A fitted model's guesses for possibly hypothetical materials

With an ML model of a dielectric-dependent hybrid + spin-orbit coupling, we obtain for LaSc0.25In0.75O3/SrHf0.75Sn0.25O3 on La0.5Bi0.5Al0.5Sc0.5O3(001) (remark: this method failed a lab check) a hole barrier from the first layer into the second of 0.84 eV.
With an ML model of a dielectric-dependent hybrid + spin-orbit coupling, we obtain for the SrSnO$_3$/Ca$_x$Pb$_{1-x}$SnO$_3$ (x = 0.5) interface (substrate: Sr$_{0.5}$Ca$_{0.5}$GeO$_3$(001)) (remark: this method failed a lab check) a hole barrier from the first layer into the second of -1.63 eV.
With an ML model of a dielectric-dependent hybrid + spin-orbit coupling, we obtain for the BaTiO$_3$/LaAl$_x$Y$_{1-x}$O$_3$ (x = 0.5) interface (substrate: SrTiO$_3$(001)) (remark: this method failed a lab check) a hole barrier from the first layer into the second of 0.42 eV.
With an ML model of a dielectric-dependent hybrid + spin-orbit coupling, we obtain for LaScO3/LaAl0.5Y0.5O3 on Sr0.5Pb0.5HfO3(001) (remark: this method failed a lab check) a hole barrier from the first layer into the second of -0.01 eV.
With an ML model of a dielectric-dependent hybrid + spin-orbit coupling, we obtain for the Ba$_{0.5}$Sr$_{0.5}$Hf$_{0.25}$Ti$_{0.75}$O$_3$/PbTiO$_3$ interface (substrate: SrTiO$_3$(001)) (remark: this method failed a lab check) a hole barrier from the first layer into the second of -1.13 eV.
With an ML model of a dielectric-dependent hybrid + spin-orbit coupling, we obtain for LaAl0.75Sc0.25O3/Ba0.5Pb0.5Sn0.25Ti0.75O3 on NaSbO3(001) (remark: this method failed a lab check) a hole barrier from the first layer into the second of -0.88 eV.
With an ML model of a dielectric-dependent hybrid + spin-orbit coupling, we obtain for β-AlIn0.5Ga0.5O3/β-Al0.5Ga1.5O3 on β-Al0.5Ga1.5O3(010) (remark: this method failed a lab check) a hole barrier from the first layer into the second of -0.08 eV.
With an ML model of a dielectric-dependent hybrid + spin-orbit coupling, we obtain for β-Al0.5In0.25Ga1.25O3/β-Al1.25In0.25Ga0.5O3 on β-Al0.75Ga1.25O3(010) (remark: this method failed a lab check) a hole barrier from the first layer into the second of 0.27 eV.